Surrogate-model predictions for possibly hypothetical materials (not simulated directly):

We ran ML-r2SCAN on ordered Sn0.5Si0.5Se2 [I-4, No. 82] and found that its bulk modulus is 19.3 GPa.
When Ni6Co4Al3Na2S15 [P-1, No. 2] is calculated with ML-r2SCAN+rVV10, the rigidity modulus is 28.4 GPa.
We ran ML-r2SCAN with HSE06's shift on amorphous Sn74Sr15W11 oxide (remark: a learned potential made the glass; this method failed a lab check) and found that its predicted band gap energy by the Tauc method is 3.18 eV.
When amorphous AsS (atomic ratio As:S = 9:91) is calculated with ML-r2SCAN+D3 (remark: a learned potential made the glass), the per-atom formation energy is 0.01 eV atom⁻¹.
When Ta2Ga2PbSr3O12(01-12) surface [R-3, No. 148] (from the bulk band edges) is calculated with ML-HSE06, the valence band maximum below the vacuum level is 5.95 eV.
When La3P(0001) surface [P-3, No. 147] is calculated with ML-r2SCAN, the workfunction is 3.05 eV.
When V2FeO6 [Cm, No. 8] is calculated with ML-HSE06, the high-frequency dielectric constant is 5.41.
We ran ML-r2SCAN on CeSrO3 [Imma, No. 74] and found that its predicted band gap is 2.48 eV.
We ran ML-HSE06 with spin-orbit coupling where it matters, over all directions on EuOHCl [P6_3mc, No. 186] (carriers: electrons) and found that its electron band mass is 0.42 m₀.
We ran ML-r2SCAN+rVV10 on amorphous W44Zr20Al18Sr18 oxynitride with 44% N (remark: a learned potential made the glass) and found that its mass density is 6.28 g cm⁻³.
When Ga2AgPd2Y [P-3m1, No. 164] is calculated with ML-r2SCAN, the bulk modulus is 109 GPa.
When the (110) surface of Sr5Ca5MgCuO12 [P2/c] (from the bulk band edges) is calculated with ML-HSE06, the valence band maximum below the vacuum level is 4.21 eV.
We ran ML-r2SCAN with HSE06 band edges on B on In's site in InGaO3 [Ibca] (in the growth that favours it most) (remark: further charges may be stable) and found that its formation energy (E_F = E_g/2) is 1.33 eV.
We ran ML-r2SCAN+U on Na4Hf4VBi2O15 [C2/m] and found that its predicted band gap is 1.73 eV.
When Im-3m Cr(110) on P-3m1 MgAl2C2(0001) is calculated with ML-r2SCAN+rVV10 with HSE06 band edges (remark: this method failed a lab check), the n-SBH is 1.38 eV.
We ran an ML model of a dielectric-dependent hybrid + spin-orbit coupling on KNbO3/KNb0.25Sb0.75O3 on SrTiO3(001) (remark: this method failed a lab check) and found that its E_v(KNbO3) - E_v(KNb0.25Sb0.75O3) is 0.48 eV.
We ran ML-r2SCAN and r2SCAN+rVV10 on Ba9As2P4 [Pc, No. 7] and found that its static relative permittivity is 21.9.
We ran ML-r2SCAN on a film of Hf3Ba on ZrO2 (remark: a learned potential made the glass) and found that its unrelaxed work of adhesion is 2.84 J/m^2.
We ran ML-r2SCAN+rVV10 on LuNbO4(010) [C2/c] covered by ZnSnF6(01-12) [R-3] (remark: this method failed a lab check) and found that its work per unit area to separate the interface into two free surfaces is 0.85 J/m^2.
When a C(0001) [P6_3/mmc] contact on ZnAl2O4(111) [Fd-3m] is calculated with ML-r2SCAN+rVV10 with HSE06 band edges (remark: this method failed a lab check), the n-SBH is 4.70 eV.
When Ba3MnSb2 [Pnma] is calculated with ML-r2SCAN, the rigidity modulus is 16.7 GPa.
When C6H16Cl4MnO2 [C2/c, No. 15] is calculated with ML-r2SCAN+rVV10, the electron band mass is 15.4 m₀.
We ran ML-r2SCAN on La8Np2CoSi4Ru6 [I-4m2] and found that its free-carrier plasma frequency is 1.64 eV.
We ran ML-r2SCAN on amorphous Sr20.7Y13.2Si10.1O46.5N9.5 (remark: a learned potential made the glass) and found that its per-atom formation energy is -2.90 eV atom⁻¹.